Within ML-DFT-PBEsol, MgPd in No. 221 is found to have a resistivity ρ at 300 K of 4.03 μΩ-cm. Within ML-DFT-r2SCAN, Co4Mg8Nb4Pd11Si7 in No. 21 is found to have a resistivity ρ at 300 K of 42.3 μΩ-cm.